Estimated by a model fitted to DFT

Task: estimate the surrogate r2SCAN+rVV10 result for the Nb₃Al₂C(100) (P4₁32)/niobium nitride (100) (Fm3̄m) interface.
Answer: ideal work of separation (W_sep) 3.58 J/m²